# Approximate values from a learned model (not simulated directly)

Compound	Space group	System	Theory	Remark	Result
Al4SnSe7	Pc	P_{Se}, in the growth regime where the defect forms most readily	ML-r2SCAN+rVV10 with HSE06 band edges	further charges may be stable	defect formation energy at mid-gap 0.7 eV
gallium phosphide/InAlP (In fraction 0.0625), strained to GaAs (001)	-	-	ML-HSE06 + SOC	this method failed a lab check	barrier height for electrons going from GaP to In0.0625Al0.9375P -0.3 eV
BaCa4O5	C2/m	(31-2) surface, from the bulk band edges	ML-hybrid DFT (HSE06)	-	ionization energy 4.5 eV
In0.75Al0.25As/Al0.5625Ga0.4375P0.375Sb0.625 on InP(110)	-	-	ML-HSE06 + SOC	this method failed a lab check	barrier height for electrons going from In0.75Al0.25As to Al0.5625Ga0.4375P0.375Sb0.625 0.7 eV
CuZn(110)–tetragonal zirconia-type zirconia(001) interface	-	-	ML-r2SCAN+rVV10 with HSE06 band edges	-	n-type SBH 1.1 eV
(10-14)-oriented Sc3ZrN4 surface	R-3m	-	ML-DFT (r2SCAN)	-	WF 2.3 eV
glassy HfO2-Ta2O5-Al2O3 (molar ratio 91.3:6:2.7)	-	-	ML-DFT (r2SCAN)	a learned potential made the glass	dielectric constant κ (static) 19
MgHgCd2Se4	I-42m	Fe_{Mg}	ML-r2SCAN+rVV10 with HSE06 band edges	further charges may be stable	(+1/0) CTL above the VBM 0.9 eV
Rb2CuCl3	Pnma	-	ML-r2SCAN+rVV10	-	me* 0.4 m₀
K3NaV2O7	C2/m	-	ML-DFT (r2SCAN)	-	hole effective mass 7 m₀
AgGaSe2	P3m1	-	ML-hybrid DFT (HSE06)	-	estimated E_gap 0.2 eV
BiVTeO6	P2_12_12	-	ML-hybrid DFT (HSE06)	-	estimated E_gap 3.6 eV
HgSn2Bi2	I4/mmm	-	ML-r2SCAN+rVV10	-	shear modulus μ 11 GPa
LiAlSi(100)/silver iodide (111)B heterojunction	-	-	ML-r2SCAN+rVV10 with HSE06 band edges	-	barrier height for holes going from LiAlSi to AgI 1.5 eV
Rh	Fm-3m	dilute Si solute	ML-DFT (r2SCAN)	-	solution energy E_sol (elemental solute reference) -1.6 eV
Al0.0625Ga0.9375As/Zn0.5Cd0.5S on GaAs(001)	-	-	ML-HSE06 + SOC	this method failed a lab check	barrier height for holes going from Al0.0625Ga0.9375As to Zn0.5Cd0.5S 1.5 eV